Learned estimates of DFT results for known or invented materials (not calculations)

Calculations on AuSiTe3 (space group P-31m) with ML-DFT (r2SCAN) yield a cohesive energy (E_coh) of 3.04 eV/atom.